Rough figures, taken from calculations and perturbed at random.

In this work, the Eb (neutral defects, energy released on pairing) for a Ca–F defect pair (Ca_La–F_O) in rhombohedral perovskite lanthanum aluminate at the approximate HSE06 level is 5.26 eV.
The approximate r²SCAN+rVV10 with HSE06 band edges prediction for the VBO (InGaN2 relative to RbDyO2) of RbDyO2(0001) (R-3m) with an InGaN2(100) (Pmc2_1) [wurtzite (11-20)] overlayer (remark: 4f levels left out) is about -0.8 eV.
Q: What is the approximate r²SCAN (Ansatz, unrelaxed) bulk-to-site segregation energy for an amorphous Ni0.50(Si,Ge)0.50 contact on Si0.5Ge0.5 (sample 4) with P in place of the plane-2 Si atom at site 4 (adjacent to 1 Ni, 2 Ge and 2 Si)? A: about -0.9 eV.
Approximate r²SCAN+rVV10 | single-layer WS2 supported on Hf(0001) | unrelaxed interfacial cleavage energy | about 3.4 J m-2
Question: For Si-site S at the junction of amorphous Ti0.50Si0.50 with Si (sample no. 11, layer 1, site no. 3, local environment: 6 Ti, 2 Si), what is the electron barrier height shift in approximate r²SCAN (VASP, unrelaxed, k points: 6)? Answer: 0.0 eV.
The entry for CoAl(100) (Pm-3m) on top of ZnAs2(100) (P2_1/c) (remark: this method failed a lab check: a barrier's change between two metals on one substrate) records the approximate r²SCAN+rVV10 with HSE06 band edges Schottky barrier Φp as about 0.73 eV.
For KAgO(101) (I4/mmm) with a Mg2Si(110) (Fm-3m) overlayer, the VBO (Mg2Si relative to KAgO) at the approximate r²SCAN+rVV10 with HSE06 band edges level of theory is about 2.42 eV.
We consider Fd-3m MgAl2O4(111) on Pbcn MgNb2O6(100), for which the approximate r²SCAN+rVV10 work of separation is about 3.8 J m-2.
The entry for Fe migration by the interstitial mechanism in In2O3 (Ia-3, bixbyite, charge +3, unpaired electrons: 5) records the approximate HSE06 migration barrier in all three dimensions as 0.9 eV.
In the approximate HSE06 description of interstitial O next to interstitial O in monoclinic ZrO2 (P21/c) (remark: O_i–O_i(0) is lower with its parts further apart), the metastable acceptor level (-1/0) below Ec is 2.55 eV.
With approximate r²SCAN, the ΔEm for migration in the (0 0 1) plane for Fe interstitial migration in yttrium oxyfluoride (YOF) (#166, rhombohedral, 1+ charge state, unpaired electrons: 3) is about 2.50 eV.
